Note: every value here is a machine-learned estimate of the named method's result; none was calculated or measured. Some random noise has been added.

The predicted full dissociation energy (cost of separating the cluster into a vacancy and individual dopants, all neutral) for a complex of one vacancy and one Bi and three In on adjoining lattice sites in diamond cubic Si (Fd-3m), using surrogate HSE06, is about 6.6 eV.
The surrogate r2SCAN+rVV10 relaxed adhesion energy (work per area to split the interface, minimized over which surface keeps the impurity) for the interface between Y(0001) and Mo-terminated Mo₂B(001) (CuAl2 type) containing 6.5e14 P atoms per square centimetre (remark: this method has passed no lab check, and failed one on pairs that react) is 3.1 J m-2.
Surrogate HSE06 binding energy Eb (positive = bound) for neutral pair from neutral constituents for a substitutional Cd impurity at the Si site adjacent to a substitutional Fe impurity at the Si site in zincblende Si0.5Ge0.5 (alloy with ordered site occupancy): 0.86 eV.
For a hafnium–palladium defect pair (Hf_Ga–Pdᵢ) in GaN (gallium nitride), surrogate HSE06 gives the binding energy Eb (neutral pair from neutral constituents, isolated defects minus complex) as 1.3 eV.
